Machine-learning estimates, not calculations

ML-r²SCAN+rVV10 run on Fd-3m LiGa(110) on top of R-3m RbErO2(10-14) (remark: this method failed a lab check: work of separation) finished: ideal work of separation = 0.8 J/m2
ML-r²SCAN+rVV10 run on P-6m2 MoC(10-10) on top of P-4m2 AlInAs2(112) [zincblende (110)] (remark: this method failed a lab check: work of separation) finished: ideal work of separation = 1.77 J/m2
ML-r²SCAN+rVV10 run on Pm-3m NdCd(111) on top of P-3m1 Mg3Sb2(0001) (remark: this method failed a lab check: work of separation) finished: ideal work of separation = 1.49 J/m2
ML-r²SCAN+rVV10 run on R-3c Ti2O3(01-12) on top of Cmcm ZrSi2(010) finished: ideal work of separation = 3.16 J/m2
ML-r²SCAN+rVV10 run on P6_3/mmc Ru(10-10) on top of Im-3 IrAs3(100) (remark: this method failed a lab check: work of separation) finished: ideal work of separation = 3.31 J/m2
ML-r²SCAN+rVV10 run on Pmn2_1 Cu2MgSiS4(010) on top of P6_3/mmc LaSeF(0001) finished: ideal work of separation = 0.44 J/m2
ML-r²SCAN+rVV10 run on I4/mcm Mo5Si3(101) on top of Fd-3m ZrMo2(111) finished: ideal work of separation = 5.34 J/m2
ML-r²SCAN+rVV10 run on Pbcn W2C(010) on Pm-3m MgAu(100) finished: ideal work of separation = 3.13 J/m2